{"compound": "hexagonal NiSb(10-10) grown on cubic YH2(111)", "method": "ML-r²SCAN+rVV10", "contact potential [eV]": 1.88}
{"compound": "monoclinic Hf4Mg3PbF24", "space_group": "Cc, no. 9", "method": "ML-DFT-HSE06", "refractive index": 1.479}
{"compound": "monoclinic LaS2", "space_group": "P21, no. 4", "method": "ML-DFT-HSE06", "electronic polarisability [Å³ per formula unit]": 11.8}
{"compound": "Zr12Ti3In15Sb2Au4", "space_group": "Pc", "method": "ML-DFT-r2SCAN", "reflectance (633 nm) [%]": 53.5}
{"compound": "Pnnm OsP2(101) on I-42d AgAlS2(101)", "method": "ML-r²SCAN+rVV10", "interface dipole [eV]": -0.22}
{"compound": "β-BaCu4S3(010)/hexagonal WSe2(0001)", "method": "ML-r²SCAN+rVV10 with HSE06 band edges", "conduction offset (film less substrate) [eV]": 0.22}
{"compound": "orthorhombic Na10ZrNb2Os2O13", "space_group": "Pnma, no. 62", "method": "ML-DFT-r2SCAN", "volume [Å³/atom]": 12.2}
{"compound": "monoclinic NaTaS6", "space_group": "Cc, no. 9", "method": "ML-r²SCAN+rVV10", "vibrational free energy (600 K) [meV/atom]": -122}
{"compound": "orthorhombic ordered HfSiSb0.6P0.4", "space_group": "P212121, no. 19", "method": "ML-DFT-r2SCAN", "bulk over shear modulus": 1.35}
{"compound": "ScCuGa", "space_group": "P63/mmc", "method": "ML-DFT-r2SCAN", "reflectance (450 nm) [%]": 39.1}
{"compound": "tetragonal Ba2Cu4AlGe3", "space_group": "P-4m2, no. 115", "method": "ML-DFT-r2SCAN", "interband ε2 (0.75 eV)": 32.4}
{"compound": "Si4H7N4O2", "space_group": "R32", "method": "ML-r²SCAN+rVV10 shifted to the HSE06 gap", "direct absorption at 589 nm [per μm]": 0.0}
{"compound": "LaMg2N2", "space_group": "P-3m1", "method": "ML-DFT-r2SCAN", "reflectance (550 nm) [%]": 15.8}
{"compound": "monoclinic ordered GaSb0.5As0.5", "space_group": "C2/c, no. 15", "method": "ML-r²SCAN+rVV10 and r²SCAN", "hole Frohlich coupling": 0.078}
{"compound": "cubic Li6O(PO4)Cl", "space_group": "F-43m, no. 216", "system": "(110)-oriented surface, from the bulk band edges", "method": "ML-DFT-r2SCAN", "electron affinity [eV]": -0.14}
{"compound": "orthorhombic LaSmW3Se5S4", "space_group": "Cmm2, no. 35", "method": "ML-r²SCAN shifted to the HSE06 gap", "direct absorption at 589 nm [per μm]": 2.8}